Calculated results with some random noise added

compound & system & method & E_b for neutral pair from neutral constituents (positive = bound) [eV] \\
\hline
wurtzite zinc monoxide & complex formed by O-site N and Zn-site Cu (N_{O}–Cu_{Zn}) & approximate HSE06 & 0.28 \\